Machine-learning estimates, not calculations

Formula  Symmetry  Case  Functional  Remark  Result
monoclinic hafnium oxide  P2_1/c  C substituting for O adjacent to Mn substituting for Hf  ML-estimated HSE  shallow levels aren't counted  transition level (-/3-) above Ev 3.91 eV
silicon  -  substitutional P dopant adjacent to a native Si interstitial  ML-predicted HSE  shallow levels aren't counted  donor level (+/0) above Ev 0.44 eV
C-type scandium oxide  -  Ca substituting for Sc adjacent to Ge substituting for Sc  ML-estimated HSE  shallow levels aren't counted  donor level (+/0) above Ev 0.62 eV
rutile SnO2  P42/mnm  Sr on Sn's site next to Zn on Sn's site  ML-predicted HSE  shallow levels aren't counted  transition level (3-/4-) above Ev 2.59 eV
rutile GeO2  P42/mnm  C on O's site next to a vacancy of O  surrogate HSE  shallow levels aren't counted  donor level (+/0) above Ev 2.42 eV
4H-silicon carbide  -  H substituting for Si adjacent to P substituting for Si  estimated HSE  shallow levels aren't counted  acceptor level (0/-) above Ev 1.34 eV
α-Al2O3  R-3c  Li on Al's site next to Zr on Al's site  estimated HSE  shallow levels aren't counted  double acceptor level (-/2-) above Ev 7.14 eV
gallium arsenide  -  Hf substituting for Ga adjacent to Se substituting for As  surrogate HSE  shallow levels aren't counted  transition level (2+/0) above Ev 1.11 eV
aluminum nitride  -  Li substituting for Al adjacent to Sn substituting for Al  estimated HSE  shallow levels aren't counted  double donor level (2+/+) above Ev 0 eV
bixbyite In2O3  Ia-3  interstitial F next to interstitial Ni  ML-estimated HSE  shallow levels aren't counted  double donor level (2+/+) above Ev 0.19 eV
gallium phosphide  -  Br substituting for P adjacent to Cd substituting for Ga  ML-HSE  shallow levels aren't counted  acceptor level (0/-) above Ev 1.99 eV
A-lanthanum oxide  -  C substituting for O adjacent to a C interstitial  ML-estimated HSE  shallow levels aren't counted  transition level (2+/0) above Ev 3.09 eV
cuprous oxide  Pn-3m  Ag substituting for Cu adjacent to Y substituting for Cu  estimated HSE  shallow levels aren't counted  donor level (+/0) above Ev 1.52 eV
IGZO  P2/m  Al substituting for Ga adjacent to a native Ga interstitial, long-range-ordered alloy  estimated HSE  shallow levels aren't counted  transition level (3+/+) above Ev 2.6 eV
HZO  Pc  Ca substituting for Hf adjacent to Sc substituting for Hf, long-range-ordered alloy  ML-estimated HSE  shallow levels aren't counted  transition level (-/3-) above Ev 1.51 eV
beta-gallium oxide  C2/m  Ge substituting for Ga adjacent to a Fe interstitial  ML-HSE  shallow levels aren't counted  triple donor level (3+/2+) above Ev 1.73 eV